Surrogate-model predictions

According to ML-predicted HSE06, Ti on Si's site next to vanadium (V, which isn't a vacancy) on Si's site in 4H-SiC (space group P63mc) has an E_bind (Ti_Si⁰ + vanadium_Si⁻ -> (Ti_Si-vanadium_Si)⁻, energy cost of separating the pair) of 0.19 eV.
At the ML-HSE06 level, a defect pair of a lithium-for-hafnium substitution and a tantalum-for-hafnium substitution in orthorhombic hafnia (HfO2) (space group Pca2_1) shows an E_bind (Li_Hf³⁻ + Ta_Hf⁴⁻ -> (Li_Hf-Ta_Hf)⁷⁻, energy cost of separating the pair) of -1.43 eV.
According to ML-predicted HSE06, Hf on Ga's site next to a vacancy of Ga in wurtzite GaN (space group P63mc) has an E_bind (Hf_Ga⁺ + V_Ga³⁻ -> (Hf_Ga-V_Ga)²⁻, energy cost of separating the pair) of 1.88 eV.
At the ML-estimated HSE06 level, a defect pair of a silicon-for-aluminum substitution and a chromium interstitial in α-aluminum oxide (remark: shallow levels aren't counted) shows an E(4+/3+) - E_VBM of 1.23 eV.
At the surrogate HSE06 level, a defect pair of a substitutional indium impurity and a substitutional palladium impurity in diamond cubic silicon (space group Fd-3m) shows an E_bind (In_Si⁰ + Pd_Si⁺ -> (In_Si-Pd_Si)⁺, energy cost of separating the pair) of 1.31 eV.